Learned estimates of DFT results for real and hypothetical materials (not calculations):

ML-r2SCAN with HSE06's shift run on amorphous Ni70Ba30 oxide (remark: a learned potential made the glass; this method failed a lab check) finished: predicted optical gap E_opt from Tauc extrapolation = 3.62 eV
ML-r2SCAN with HSE06's shift run on amorphous SiNaGeOx (Si:Na:Ge = 80:16:4) (remark: a learned potential made the glass; this method failed a lab check) finished: predicted optical gap E_opt from Tauc extrapolation = 6.26 eV
ML-r2SCAN with HSE06's shift run on amorphous Sc–As–Se–S (10 at.% Sc, 24 at.% As, 53 at.% Se and 13 at.% S) (remark: a learned potential made the glass; this method failed a lab check) finished: predicted optical gap E_opt from Tauc extrapolation = 1.67 eV
ML-r2SCAN with HSE06's shift run on amorphous Hf37Zr30Al25Si8 oxide (remark: a learned potential made the glass; this method failed a lab check) finished: predicted optical gap E_opt from Tauc extrapolation = 5.42 eV
ML-r2SCAN with HSE06's shift run on amorphous LaYBOx (La:Y:B = 59:27:14) (remark: a learned potential made the glass; this method failed a lab check) finished: predicted optical gap E_opt from Tauc extrapolation = 5.18 eV
ML-r2SCAN with HSE06's shift run on amorphous Al0.62Ba0.25Zr0.13Ox (remark: a learned potential made the glass; this method failed a lab check) finished: predicted optical gap E_opt from Tauc extrapolation = 5.56 eV
ML-r2SCAN with HSE06's shift run on amorphous As28Sb33Se39 (remark: a learned potential made the glass; this method failed a lab check) finished: predicted optical gap E_opt from Tauc extrapolation = 0.88 eV
ML-r2SCAN with HSE06's shift run on amorphous Ir47Nb28Ti25 oxide (remark: a learned potential made the glass; this method failed a lab check) finished: predicted optical gap E_opt from Tauc extrapolation = 3.69 eV
ML-r2SCAN with HSE06's shift run on amorphous Hf41Ta28Fe21Zr10 oxide (remark: a learned potential made the glass; this method failed a lab check) finished: predicted optical gap E_opt from Tauc extrapolation = 4.51 eV
ML-r2SCAN with HSE06's shift run on amorphous Ti–Ni–Si–S (15 at.% Ti, 6 at.% Ni, 35 at.% Si and 44 at.% S) (remark: a learned potential made the glass; this method failed a lab check) finished: predicted optical gap E_opt from Tauc extrapolation = 1.87 eV
ML-r2SCAN with HSE06's shift run on amorphous aluminum silicon boron oxynitride (Al0.8Si0.13B0.07O1.1N0.31) (remark: a learned potential made the glass; this method failed a lab check) finished: predicted optical gap E_opt from Tauc extrapolation = 5.17 eV
ML-r2SCAN with HSE06's shift run on amorphous ZrAlOx (Zr:Al = 92:8) (remark: a learned potential made the glass; this method failed a lab check) finished: predicted optical gap E_opt from Tauc extrapolation = 5.11 eV
ML-r2SCAN with HSE06's shift run on amorphous B0.71Mg0.29Ox (remark: a learned potential made the glass; this method failed a lab check) finished: predicted optical gap E_opt from Tauc extrapolation = 7.00 eV
ML-r2SCAN with HSE06's shift run on amorphous Al0.53Nb0.31P0.16Ox (remark: a learned potential made the glass; this method failed a lab check) finished: predicted optical gap E_opt from Tauc extrapolation = 4.52 eV
ML-r2SCAN with HSE06's shift run on amorphous In–As–S (40 at.% In, 38 at.% As and 22 at.% S) (remark: a learned potential made the glass; this method failed a lab check) finished: predicted optical gap E_opt from Tauc extrapolation = 0.73 eV
ML-r2SCAN with HSE06's shift run on amorphous As–Se (26 at.% As and 74 at.% Se) (remark: a learned potential made the glass; this method failed a lab check) finished: predicted optical gap E_opt from Tauc extrapolation = 1.53 eV